compound & theory & remark & electron injection barrier [eV] \\
\hline
monolayer PtTe2 on As(0001) & ML-r²SCAN+rVV10 with HSE06 band edges & this method failed a lab check & 0.4 \\
monolayer WSSe (S side down) on Ru(0001) & ML-r²SCAN+rVV10 with HSE06 band edges & this method failed a lab check & 0.7 \\
single-layer BiOBr/VS$_2$ & ML-r²SCAN+rVV10 with HSE06 band edges & this method failed a lab check & 0.8 \\
single-layer ZrS$_3$/RuAl(110) & ML-r²SCAN+rVV10 with HSE06 band edges & this method failed a lab check & 0.2 \\
single-layer ZrSe$_2$/VSe$_2$ & ML-r²SCAN+rVV10 with HSE06 band edges & this method failed a lab check & 0.4 \\
single-layer InSe/1T-TaSe$_2$ & ML-r²SCAN+rVV10 with HSE06 band edges & this method failed a lab check & 0.8 \\
single-layer WSSe (Se side down)/Ir(100) & ML-r²SCAN+rVV10 with HSE06 band edges & this method failed a lab check & 1.1 \\
single-layer arsenene/TiTe$_2$ & ML-r²SCAN+rVV10 with HSE06 band edges & this method failed a lab check & 1.3 \\
single-layer BiOI/As(0001) & ML-r²SCAN+rVV10 with HSE06 band edges & this method failed a lab check & -0.2 \\
monolayer ZrNCl on Co(0001) & ML-r²SCAN+rVV10 with HSE06 band edges & this method failed a lab check & 0.2 \\
monolayer Bi2Te3 on Os(10-10) & ML-r²SCAN+rVV10 with HSE06 band edges & this method failed a lab check & -0.5 \\
single-layer InSe/Cu(111) & ML-r²SCAN+rVV10 with HSE06 band edges & this method failed a lab check & 0.2 \\
single-layer PtS$_2$/Re(0001) & ML-r²SCAN+rVV10 with HSE06 band edges & this method failed a lab check & 1.2 \\
single-layer MoSSe (S side down)/Fe(110) & ML-r²SCAN+rVV10 with HSE06 band edges & this method failed a lab check & 0.6 \\
single-layer InSe/Ta$_2$Se & ML-r²SCAN+rVV10 with HSE06 band edges & this method failed a lab check & 0.1 \\
single-layer Sb$_2$Te$_3$/Y(0001) & ML-r²SCAN+rVV10 with HSE06 band edges & this method failed a lab check & -0.1 \\